ML estimates for possibly hypothetical materials (not calculations):

With ML-r²SCAN+rVV10, we obtain for tetragonal NpK$_5$AtBr$_8$ (P-42m, tetragonal) a hole effective mass of 6.8 m_e.
With ML-HSE06 with spin-orbit coupling where it matters, averaged at 300 K, over all directions, we obtain for Ag2YBiTe4 (I-42m) an average hole effective mass (HSE06) of 0.50 m_e.
Calculations on monoclinic Sc$_4$Ca$_6$Se$_3$N$_6$ (P2, monoclinic) with ML-DFT (r2SCAN) yield a hole effective mass of 1.00 m_e.
With ML-DFT (r2SCAN), we obtain for orthorhombic WLiAsO$_6$ (Pbcn, orthorhombic) a hole effective mass of 3.8 m_e.